Approximate values: calculated results with some random noise added.

Based on approximate r2SCAN+rVV10 with HSE06 band edges, the band offset CBM(Cu₂O) − CBM(CoCr₂O₄) for Pn-3m Cu2O(110) on Fd-3m CoCr2O4(110) is estimated at about -0.6 eV.
With approximate r2SCAN+rVV10 with HSE06 band edges, the band offset CBM(La₂SiO₅) − CBM(LaSb₅O₁₂) for P21/c La2SiO5(10-1) on R-3m LaSb5O12(10-14) is 1.35 eV.
If you need the band offset CBM(TiS₂) − CBM(CsH) for a TiS₂(0001)/CsH(111) junction, approximate r2SCAN+rVV10 with HSE06 band edges gives about -2.65 eV.
The table lists the approximate r2SCAN+rVV10 with HSE06 band edges band offset CBM(Sr₂NBr) − CBM(ScF₃) for a Sr₂NBr(10-14)/ScF₃(110) junction as about -0.39 eV.
For a SrZrN₂(10-14)/CaWO₄(112) junction, we find the approximate r2SCAN+rVV10 with HSE06 band edges band offset CBM(SrZrN₂) − CBM(CaWO₄) to be -0.62 eV.
As for a tetragonal HfO₂(001)/Gd₂Sn₂O₇(110) junction (remark: 4f levels left out), the band offset CBM(HfO₂) − CBM(Gd₂Sn₂O₇) with approximate r2SCAN+rVV10 with HSE06 band edges comes out at about 1.84 eV.
Density functional theory with approximate r2SCAN+rVV10 with HSE06 band edges puts the band offset CBM(SnSb₂Te₄) − CBM(GeTe) for a SnSb₂Te₄(0001)/cubic GeTe(111) junction at -0.5 eV.
If approximate r2SCAN+rVV10 with HSE06 band edges is used for a Cu₂ZnGeTe₄(001)/BiOF(001) junction, the resulting band offset CBM(Cu₂ZnGeTe₄) − CBM(BiOF) is about -0.82 eV.
Based on approximate r2SCAN+rVV10 with HSE06 band edges, the band offset CBM(CaTe) − CBM(AgLaOS) for a CaTe(100)/AgLaOS(001) junction is estimated at -0.09 eV.
In the case of an InSe(0001) [P6₃/mmc]/AlGaN₂(010) [wurtzite (10-10)] junction, the band offset CBM(InSe) − CBM(AlGaN₂) from approximate r2SCAN+rVV10 with HSE06 band edges is about -2.7 eV.
We consider a ScNiSb(100)/SnO(001) junction, for which the approximate r2SCAN+rVV10 with HSE06 band edges band offset CBM(ScNiSb) − CBM(SnO) is about 0.7 eV.
The table lists the approximate r2SCAN+rVV10 with HSE06 band edges band offset CBM(ZnTe) − CBM(RbLuSe₂) for a ZnTe(110)/RbLuSe₂(10-14) junction as -0.13 eV.
According to approximate r2SCAN+rVV10 with HSE06 band edges, the band offset CBM(SiGe) − CBM(GdInO₃) for F-43m SiGe(110) on P63cm GdInO3(11-20) (remark: 4f levels left out) equals 0.4 eV.
We consider a RbErO₂(0001)/6H SiC(0001)B junction (remark: 4f levels left out), for which the approximate r2SCAN+rVV10 with HSE06 band edges band offset CBM(RbErO₂) − CBM(SiC) is about 2.12 eV.
For a system consisting of Pnnm PtO2(110) on P63/mmc MoS2(0001), the approximate r2SCAN+rVV10 with HSE06 band edges band offset CBM(PtO₂) − CBM(MoS₂) is -0.64 eV.
Within approximate r2SCAN+rVV10 with HSE06 band edges, the band offset CBM(Bi₂Te₃) − CBM(WS₂) for R-3m Bi2Te3(0001) on P63/mmc WS2(0001) comes to -1.1 eV.
